Learned estimates of DFT results

crystal, space group, method, result
C18H16N2S2, P21/c, ML-r2SCAN+rVV10, predicted dE_g^dir/d ln V 0.9 eV
Ti4Al5Fe3Pd2, I41/acd, ML-r²SCAN, reflectance dip wavelength 482 nm
Ca8PdPtAu, P-3, ML-r²SCAN, ρ0λ along the best axis 27 ×10⁻¹⁶ Ω m²
Y2Rh2Sn, P4/mbm, ML-r²SCAN, cohesive energy Ec 5.3 eV atom⁻¹